Approximate values from a learned model for known or invented materials (not first-principles results)

| Formula | Symmetry | Case | Theory | Remark | (0/+1) charge transition level above the VBM [eV] |
|---|---|---|---|---|---|
| Sr<sub>3</sub>CaO<sub>4</sub> | No. 31 | interstitial H | ML-r2SCAN with HSE06 band edges | further charges may be stable | 3.21 |
| Al<sub>2</sub>(CN<sub>2</sub>)<sub>3</sub> | No. 167 | substitutional S impurity at the N site | ML-DD-RSH-CAM | further charges may be stable | 3.60 |
| chalcopyrite LiAlTe<sub>2</sub> | - | substitutional Si impurity at the Al site | ML-DD-RSH-CAM | further charges may be stable | 2.25 |
| CsAl<sub>3</sub>Sb<sub>2</sub>Te<sub>2</sub> | No. 2 | antisite Te on the Sb sublattice | ML-r2SCAN with HSE06 band edges | further charges may be stable | 1.71 |